Learned estimates of DFT results for possibly hypothetical materials

Ca4BiSe3 (I4/mmm), neutral vacant Bi site (Vac_Bi), Bi-rich by ML-r2SCAN+rVV10 => formation energy 0.32 eV
CsRbSnTe3 (P-1), neutral vacant Te site (Vac_Te), Te-rich by ML-r2SCAN+rVV10 => formation energy 0.98 eV
cubic praseodymium sesquioxide, neutral vacant O site (Vac_O), O-rich by ML-r²SCAN => formation energy 6.65 eV
La4Fe8PSe4N3 (P4/mmm), neutral vacant La site (Vac_La), La-rich by ML-r²SCAN => formation energy 3.57 eV
PdPt2 (I4/mmm), neutral vacant Pd site (Vac_Pd), Pd-rich by ML-r²SCAN => formation energy 0.95 eV
Sr2AgAs (R-3m), neutral vacant Ag site (Vac_Ag), Ag-rich by ML-r²SCAN => formation energy 0.13 eV
CaLaZn4Ag2 (R3m), neutral Ca vacancy, Ca-rich by ML-r²SCAN => formation energy 2.05 eV
lithium aluminum telluride (Pna21), neutral vacant Te site (Vac_Te), Te-rich by ML-r²SCAN => formation energy 3.13 eV
LiBaAgTe2 (I-4m2), neutral vacant Te site (Vac_Te), Te-rich by ML-r2SCAN+rVV10 => formation energy 2.79 eV
AgFeO2 (R-3m), neutral Ag vacancy, Ag-rich by ML-r²SCAN => formation energy 1.13 eV
Ti6InSb (Amm2), neutral vacant Ti site (Vac_Ti), Ti-rich by ML-r²SCAN => formation energy 1.44 eV
CaPaV2O8 (I-4m2), neutral O vacancy, O-rich by ML-r²SCAN => formation energy 5.23 eV
Mg2ZrO4 (P21/m), neutral Zr vacancy, Zr-rich by ML-r²SCAN => formation energy 15.47 eV
Cd2GeO4 (Pnma), neutral O vacancy, O-rich by ML-r²SCAN => formation energy 3.37 eV
Ce11Nb5N16 (P-6m2), neutral vacant N site (Vac_N), N-rich by ML-r²SCAN => formation energy 2.72 eV
Sr3Ga3N5 (C2/c), neutral vacant N site (Vac_N), N-rich by ML-r²SCAN => formation energy 2.30 eV
V3Ca (Pm-3n), neutral V vacancy, V-rich by ML-r²SCAN => formation energy 1.51 eV
Ba2Np3S8 (C2/m), neutral vacant S site (Vac_S), S-rich by ML-r2SCAN+rVV10 => formation energy 3.23 eV
La2IrS6 (P21/c), neutral vacant S site (Vac_S), S-rich by ML-r²SCAN => formation energy 0.69 eV
Al6ON3 (P1), neutral vacant O site (Vac_O), O-rich by ML-r²SCAN => formation energy 5.30 eV
Sr8Sb5F (I-4), neutral Sr vacancy, Sr-rich by ML-r2SCAN+rVV10 => formation energy 3.35 eV
Mo7N6 (R-3m), neutral vacant N site (Vac_N), N-rich by ML-r²SCAN => formation energy 1.23 eV
Ag2MgGeS4 (Pmn21), neutral vacant Ge site (Vac_Ge), Ge-rich by ML-r²SCAN => formation energy 4.17 eV
Ba3TiF10 (Cccm), neutral vacant Ti site (Vac_Ti), Ti-rich by ML-r²SCAN => formation energy 16.49 eV